Predictions of a model fitted to DFT for real and hypothetical materials (not simulated directly).

- La2MoSb in P21/m: ML-r2SCAN predicted band gap 0.00 eV
- tetragonal NiMg4O5 in I4/mmm, #139, (101)-oriented surface: ML-r2SCAN surface energy 1.96 J/m²